ML estimates for real and hypothetical materials (not calculations):

When YGaO3 (Pnma, no. 62) (temperature: 300) is calculated with ML-r²SCAN, the κL (avg., isotopically pure, 300 K, r2SCAN-BTE) is 7.0 W m⁻¹ K⁻¹.
We ran ML-r²SCAN on the Cu host with Cd solute at T = 650 K and found that its free energy of solute segregation to grain boundaries is -0.50 eV.